Estimates, from a fitted model

ML-estimated thermal conductivity k [W m⁻¹ K⁻¹]:
KSiNO (Pca21) = 4.9
BiCsOSe = 0.60
As2GeMg = 8
Al5Sb2.7As0.3Te3 = 4.0
NaSbO2 = 2.8
Cu0.9Ni0.1FeSb = 12
LiNaSe (Pmmn, no. 59) = 2.8
Hg1.5Ca0.5GeO4 = 1.6